Machine-learning estimates, not calculations

At the ML-estimated HSE06 level, a complex of an extra, interstitial copper atom and a lithium atom at an interstitial site in α-quartz SiO2 shows a binding energy when E_F lies at the conduction band's bottom of -0.05 eV.
At the ML-estimated HSE06 level, a nearest-neighbor pair of a Na interstitial and a vacancy on the N site in wurtzite GaN shows a binding energy (positive if they attract) (v_N(-1) + Na_i(+1) → v_N–Na_i(0)) of 1.22 eV.